Task: estimate the ML-r2SCAN result for rhombohedral PtAgTa (R-3m).
Answer: 633 nm reflectance 57 %

Q: What does ML-r2SCAN give for Zr12Ti4Mo3C8 (P-6m2)?
A: The 633 nm reflectance is 52 %.

Q: What does ML-r2SCAN give for cubic Rh2PdSi2 (P-43n)?
A: The 633 nm reflectance is 50 %.

Q: What does ML-r2SCAN give for monoclinic ZnAg8In2 (C2/m)?
A: The 633 nm reflectance is 79 %.